# Approximate values from a learned model for possibly hypothetical materials (not calculations)

Crystal  Symmetry  System  Method  Remark  Result
R-3m RbLuSe2(10-14) on Pnma GdGaO3(001), fit 2  -  -  ML-r2SCAN+rVV10 with HSE06 band edges  4f levels left out  valence offset (film less substrate) 2.39 eV
SrP2  Pna21  (100) surface  ML-r2SCAN  -  ionization potential 3.26 eV
Hg₃MnSe₂F₆  P3̄m1, no. 164  -  ML-r2SCAN+U+rVV10  -  mean electron effective mass 0.85 electron masses
amorphous N32H20Bi41O7 at 2.338 g/cm³  -  -  ML-r2SCAN  a learned potential made the glass  static dielectric constant 22.7
Ti₃C₂Cl₂/1L GaTe  -  -  ML-r2SCAN+rVV10  -  unrelaxed work of separation 0.21 J/m²
Zn₂As₃PO₁₂  P2₁2₁2, no. 18  -  ML-DD-RSH-CAM with spin-orbit coupling  -  predicted band gap 7.46 eV
Y₂Pd₂Au₄P  I4/mmm, no. 139  -  ML-r2SCAN  -  predicted band gap 0.00 eV
GaSb(111)A [F4̄3m]/Ge(110) [Fd3̄m], fit 4  -  -  ML-r2SCAN+rVV10  this method failed a lab check  work of separation 1.42 J/m²
ordered BaSnAs₁.₅P₀.₅  C2, no. 5  missing phosphorus atom  ML-HSE06  further charges may be stable  transition level above valence band (+1/0) 0.53 eV
R-3 CaSnO3(0001) on F-43m BeS(100)  -  -  ML-r2SCAN+rVV10 with HSE06 band edges  -  valence offset (film less substrate) -2.55 eV
Ba₂ZnSb₂(010) [Ibam]/ZrO₂(111) [Fm3̄m] heterojunction  -  -  ML-r2SCAN+rVV10 with HSE06 band edges  -  valence offset (film less substrate) 4.20 eV
thallium(I) oxalate (Tl₂C₂O₄)  P2₁/c, no. 14  -  ML-r2SCAN  -  static dielectric constant 13.4
Si₀.₃₉Hf₀.₃₆Zr₀.₂₅O₂ glass  -  -  ML-r2SCAN  a learned potential made the glass  static dielectric constant 11.9
NaSrGaTiO₅(100) surface  C2, no. 5  -  ML-r2SCAN  -  surface energy 1.05 J/m²
Ca₃CdF₈  Pm3̄m, no. 221  -  ML-r2SCAN+U  -  predicted band gap 5.91 eV
AgInO(AsO4)  P21/c  -  ML-r2SCAN+rVV10  -  predicted band gap 0.77 eV
Zr₈O₂P₃(100) surface  I4₁/amd, no. 141  -  an ML model of the study of adsorption in HSE06 (starting from r2SCAN's structures)  -  adsorption energy of H by HSE06 -1.16 eV
Cu2SeS3  Pm  -  ML-optB86b-vdW  -  predicted band gap 0.00 eV
BiSn₂O₆  P4₂/mnm, no. 136  -  ML-r2SCAN+rVV10  -  bulk modulus 186 GPa
NbC(100)/1L WSi₂N₄  -  -  ML-r2SCAN+rVV10 with HSE06 band edges  this method failed a lab check  electron barrier 0.48 eV
SrTe  Fm-3m  N on Te's site  ML-r2SCAN+rVV10 with HSE06 band edges  further charges may be stable  transition level above valence band (0/-1) 0.93 eV
SrBiO(AsO₄)  P1̄, no. 2  -  ML-r2SCAN  -  formation energy -2.00 eV per atom
La₂LuCr₄S₁₀  Cmcm, no. 63  -  ML-r2SCAN  -  bulk modulus 82 GPa
Tb₂Fe₁₇C₂  Fm3̄m, no. 225  -  ML-r2SCAN  -  bulk modulus 151 GPa